* orthorhombic Cu4Ga6O13 (copper gallium oxide) (Iba2): ML-HSE06 predicted VBM–CBM gap 2.91 eV
* triclinic Ba3Ta2O7 (barium tantalum oxide) (P-1): ML-HSE06 predicted VBM–CBM gap 0.00 eV
* trigonal Ca3YMg8(WO4)8 (P3): ML-PBE0 predicted VBM–CBM gap 2.16 eV
* rhombohedral Ni6V2Mo2O17 (nickel vanadium molybdenum oxide) (R32): ML-HSE06 predicted VBM–CBM gap 3.67 eV
* monoclinic RaAgSbTe3 (P21/m): ML-HSE06 predicted VBM–CBM gap 1.11 eV
* orthorhombic KAs2Br3 (Pmc21): ML-HSE06 predicted VBM–CBM gap 2.31 eV
* Sr2Sc3InB3Pd9 (C2/m): ML-HSE06 predicted VBM–CBM gap 0.00 eV
* orthorhombic Rb2ThCl6 (rubidium thorium chloride) (Cmcm): ML-HSE06 predicted VBM–CBM gap 5.90 eV
* rhombohedral Y3In3Se8 (yttrium indium selenide) (R-3m): ML-HSE06 predicted VBM–CBM gap 0.00 eV
* monoclinic K5Re(CN)6 (C2/m): ML-HSE06 predicted VBM–CBM gap 3.69 eV
* K2TiPoS2 (Cmcm): ML-DD-r²SCANH with spin-orbit coupling predicted VBM–CBM gap 1.59 eV
* La8Sb5Se (I-4): ML-GW (G0W0 from HSE06) predicted VBM–CBM gap 0.09 eV
* CsKTlSn (C2/c): ML-HSE06 predicted VBM–CBM gap 0.19 eV
* TiAg5Pt4 (C2/m): ML-HSE06 predicted VBM–CBM gap 0.00 eV
* Rb2Ga6Si2Sb3P (Pm): ML-HSE06 predicted VBM–CBM gap 0.85 eV
* orthorhombic TiSnS4 (titanium tin sulfide) (Cmc21): ML-HSE06+D3 predicted VBM–CBM gap 0.85 eV
* CdGaF6 (Fm-3m): ML-HSE06 predicted VBM–CBM gap 0.00 eV
* orthorhombic Sr2PoWO7 (F222): ML-DD-RSH-CAM with spin-orbit coupling predicted VBM–CBM gap 3.90 eV
* monoclinic CrSb2 (chromium antimonide) (C2/c): ML-HSE06 predicted VBM–CBM gap 0.00 eV
* SrSc2Mn2P2O11 (P-1): ML-HSE06 predicted VBM–CBM gap 4.88 eV
* triclinic Cu2Pt5O11 (copper platinum oxide) (P-1): ML-HSE06 predicted VBM–CBM gap 1.47 eV
* MgCdTeS (I4/mmm): an ML model of an optimally tuned hybrid with spin-orbit coupling predicted VBM–CBM gap 1.43 eV
* monoclinic BaSiBiO4F (P21/c): ML-HSE06 predicted VBM–CBM gap 4.95 eV
* monoclinic PbSe2S5 (C2/c): ML-HSE06 predicted VBM–CBM gap 1.69 eV